YGeSn [P-62m] by ML-PBEsol + SOC → room-temperature resistivity 40.0 micro-ohm cm
MgLaAuSeS2 [Cmcm] by ML-r2SCAN+rVV10 → hole effective mass 0.88 m_0
(NH4)2WCl6 [Fm-3m] by ML-HSE06 → predicted bandgap energy 1.40 eV
VRhMn4Cu6B6 [Pmm2] by ML-r2SCAN → bulk modulus K 187 GPa
amorphous Si57Ca43 oxynitride with 30% N by ML-r2SCAN with HSE06's shift (remark: a learned potential made the glass; this method failed a lab check) → predicted optical gap E_opt from Tauc extrapolation 5.20 eV
ordered ZnSe0.875S0.125 [F-43m], antisite S on the Se sublattice, growth conditions giving the lowest defect formation energy by ML-r2SCAN with HSE06 band edges (remark: further charges may be stable) → formation energy ΔEf with the Fermi level at the center of the bandgap 0.02 eV
BaLa2TeIF5 [P1] by ML-r2SCAN → static dielectric constant κ 14.0
barium strontium calcium sulfide BaSr2CaS4 [Pnnm] by ML-r2SCAN and r2SCAN+rVV10 → static dielectric constant κ 11.4
junction between In0.125Al0.875As0.125Sb0.875 and AlSb0.875As0.125 on a (001) Al0.0625Ga0.9375Sb substrate by ML-HSE06 + SOC (remark: this method failed a lab check) → hole barrier from the first layer into the second layer 0.08 eV
SrSi2P6 [Cmc21], O on P's site by ML-r2SCAN with HSE06 band edges (remark: further charges may be stable) → (0/−) level relative to the valence band maximum 1.23 eV
ordered Mg0.2Zn0.8Pt [P4/mmm] by ML-r2SCAN → shear modulus 72 GPa
BaLuCuS3 [Cmcm] by ML-r2SCAN+rVV10 → κL (avg., isotopically pure, 300 K, r2SCAN-BTE) 3.10 W/m·K
Th-Pd-Au compound Th5Pd2Au [I4/mcm], (110) surface plane by ML-PBEsol → work function 3.24 eV
manganese aluminum boride Mn3Al2B4 [Immm], (001) surface plane by ML-r2SCAN → work function 3.76 eV
junction between Zn0.875Cd0.125S0.375Se0.625 and Zn0.5625Cd0.3125Mg0.125S0.625Se0.375 on a (001) InP substrate by ML-HSE06 + SOC (remark: this method failed a lab check) → electron barrier from the first layer into the second layer -0.05 eV
CuZn (110) bonded to CeO2 (110) (fluorite type) by ML-r2SCAN+rVV10 (remark: this method failed a lab check) → ideal work of separation (W_sep) 1.24 J/m²
Nb3Ge/SiGe (001) interface by ML-r2SCAN with HSE06 band edges (remark: this method failed a lab check) → Schottky barrier height for electrons 0.54 eV
Ag2HgSnTeSe3 [Cm], Se vacancy by ML-DD-RSH-CAM (remark: further charges may be stable) → (0/−) level relative to the valence band maximum 0.51 eV
B10H11N3Al3 [P-1] by ML-r2SCAN+rVV10 → hole effective mass 4.7 m_0
AsSi [P2_13] by ML-r2SCAN → κL (avg., isotopically pure, 300 K, r2SCAN-BTE) 17.6 W/m·K
glassy 92.5HfO2-7.5Y2O3 (mol%) by ML-r2SCAN with HSE06's shift (remark: a learned potential made the glass; this method failed a lab check) → predicted optical gap E_opt from Tauc extrapolation 5.49 eV
melt-quenched amorphous Co54B30Hf16 by ML-r2SCAN (remark: a learned potential made the glass) → energy of formation from the elements -0.20 eV atom⁻¹
R-3m PdCoO2(01-12) on P21/m ZrS3(001) by ML-r2SCAN+rVV10 with HSE06 band edges (remark: this method failed a lab check) → Schottky barrier height for electrons 0.26 eV
zinc iron oxide Zn2Fe2O7 [Cm] by ML-r2SCAN+U → hole effective mass 3.09 m_0
Pt3Sn (111) bonded to TiO2 (110) (brookite structure) by ML-r2SCAN+rVV10 (remark: this method failed a lab check) → ideal work of separation (W_sep) 0.74 J/m²
glassy Si21S79 by ML-HSE06 (remark: a learned potential made the glass) → predicted electronic gap not counting tail states 3.63 eV
C18H14Cl4I2O4 [C2/m] by ML-r2SCAN+rVV10 → CBM effective mass 4.9 m_0
Fe (111) on Mg2Sn (110) by ML-r2SCAN+rVV10 with HSE06 band edges (remark: this method failed a lab check) → Schottky barrier height for electrons 0.09 eV
magnesium cadmium telluride MgCd2Te3 [Cmc2_1], (100) surface plane by an ML model of the study of adsorption in HSE06+D4 (starting from r2SCAN+rVV10's structures) → energy change on oxygen adsorption using the HSE06 hybrid functional with Grimme's D4 dispersion 1.65 eV
gallium selenite [P6_3/m] by ML-r2SCAN → E_f -1.25 eV atom⁻¹
Na2Au2SeS(010) [Amm2], from the bulk band edges by ML-HSE06 → valence band maximum below the vacuum level 5.07 eV
Fm-3m BaS(100) on I-42d CuGaSe2(101) by ML-r2SCAN+rVV10 (remark: this method failed a lab check) → separation work 0.49 J/m²